compound & space group & system & functional & remark & result \\
\hline
AcTiGe3 & P63/mmc & (0001) surface & ML-DFT-r2SCAN & - & electron work function 3.03 eV \\
largely disordered RuZr gate on a-HfO$_{2}$ & - & - & ML-DFT-r2SCAN & a learned potential made the glass & unrelaxed W$_{ad}$ 3.89 J/m^2 \\
lutetium hafnium gallium nitride Lu$_{2}$Hf$_{4}$Ga$_{3}$N$_{3}$ & #63 & (110) facet & ML-DFT-PBEsol & - & E$_{surf}$ 1.90 J/m^2 \\
yttrium hafnium sulfide Y$_{2}$HfS$_{5}$ & #62 & (103) facet & ML-r2SCAN+rVV10 & - & E$_{surf}$ 0.94 J/m^2 \\
amorphous Ge$_{46}$S$_{25}$Te$_{19}$Se$_{10}$ & - & - & ML-r2SCAN+rVV10 & a learned potential made the glass & gravimetric density 4.48 g/cm3 \\
rhodium oxide Rh$_{2}$O$_{3}$ & #167 & Rh diffusion via vacancies, ion charge: 3, path: the easiest & ML-r2SCAN+U on a learned potential's paths & - & diffusion barrier 2.60 eV \\
titanium gallium antimonide Ti$_{6}$GaSb & #200 & - & ML-DFT-r2SCAN & - & plasma energy 2.64 eV \\
barium calcium cerium oxide BaCaCeO$_{4}$ & #26 & O interstitial, at the defect's most favorable μ limit & ML-r2SCAN with HSE06 band edges & further charges may be stable & ΔH$_{f}$ (E$_{F}$ = E$_{VBM}$ + E$_{g}$/2) 1.25 eV \\
potassium gold phosphide K$_{5}$AuP$_{2}$ & #194 & Sr on the K site, at the defect's most favorable μ limit & ML-r2SCAN+rVV10 with HSE06 band edges & further charges may be stable & ΔH$_{f}$ (E$_{F}$ = E$_{VBM}$ + E$_{g}$/2) 0.25 eV \\
amorphous Ge$_{53}$S$_{37}$Si$_{10}$ & - & - & ML-r2SCAN+rVV10 & a learned potential made the glass & Young's modulus of elasticity 48.8 GPa \\
2L-MgIn$_{2}$Se$_{4}$ & - & - & ML-r2SCAN+rVV10 & this method failed a lab check & work of separation W$_{sep}$ 0.256 J/m^2 \\
Ca$_{5}$Si$_{3}$O$_{11}$ & #2 & Ca antisite on the Si site & ML-DD-RSH-CAM & further charges may be stable & (-/0) thermodynamic transition level above the valence band edge 3.18 eV \\
Li$_{7}$Ag$_{3}$Al$_{2}$Sn$_{4}$ intermetallic & #13 & - & ML-r2SCAN+rVV10 & - & ΔE$_{f}$ -0.28 eV atom⁻¹ \\
largely disordered Cr3Ag on amorphous Al2O3 with 7 O/nm² between them & - & - & ML-DFT-r2SCAN & a learned potential made the glass & unrelaxed W$_{ad}$ 1.70 J/m^2 \\
LiIrO$_{2}$(OSi)$_{2}$ & #12 & - & ML-r2SCAN+rVV10 & - & ΔE$_{f}$ -2.28 eV atom⁻¹ \\
holmium antimonide HoSb$_{2}$ & #129 & - & ML-r2SCAN+rVV10 & - & ΔE$_{f}$ -0.87 eV atom⁻¹ \\
Dy$_{2}$ErLu$_{2}$CoF$_{18}$ & #64 & - & ML-DFT-r2SCAN & - & shear elastic modulus 44.5 GPa \\
Ta$_{3}$AlB$_{2}$O$_{9}$ & #33 & - & ML-r2SCAN+U & - & bulk modulus B 206 GPa \\
amorphous Al$_{2}$O$_{3}$/Y$_{2}$O$_{3}$-doped SiO$_{2}$ (12.7 mol% Al$_{2}$O$_{3}$ and 8.5 mol% Y$_{2}$O$_{3}$) & - & - & an ML model of a learned potential & - & specific mass 2.70 g/cm3 \\
a-Al$_{0.7}$La$_{0.3}$O$_{1.5}$/GaN stack & - & - & ML-r2SCAN with hybrid band edges & a learned potential made the glass; this method failed a lab check & conduction band step from GaN to Al$_{0.7}$La$_{0.3}$O$_{1.5}$ 2.28 eV \\
I4/mmm Mn2Au(001) on Fm-3m NaCl(100) & - & - & ML-r2SCAN+rVV10 & this method failed a lab check & W$_{sep}$ 0.43 J/m^2 \\
TaV$_{2}$O$_{6}$(PO$_{4}$) & #85 & 300 K & ML-r2SCAN+U & - & isotopically pure lattice thermal conductivity 6.7 W m⁻¹ K⁻¹ \\
Ru3Ir5 & I-4m2 & - & ML-DFT-r2SCAN & - & bulk modulus B 364 GPa \\
Ca$_{4}$OCu & #166 & - & ML-DFT-r2SCAN & - & estimated VBM–CBM gap 0.00 eV \\